According to ML-DFT-r2SCAN, ScIn(PO4)2 [I-4m2] has a vibrational free energy F_vib at T = 50 K of 91.5 meV atom⁻¹.
At the ML-r2SCAN+rVV10 with HSE06 band edges level, AlSb(110) on RbF(100) shows a conduction band offset Ec(film) − Ec(substrate) of -2.10 eV.
According to ML-r2SCAN+rVV10 shifted to the HSE06 gap, C9H14AgN5S3 [P63/m] has an estimated optical absorption onset relative to Eg of 0.104 eV.
At the ML-r2SCAN+rVV10 shifted to the HSE06 gap level, C14H15N5S [P-1] shows a limiting efficiency of a 0.5-micrometre-thick solar cell based on the direct absorption spectrum of 2.6 %.